{"formula": "BaMg2PtTe", "sg": "I4mm", "xc": "ML-r2SCAN", "shear modulus G [GPa]": 22.1}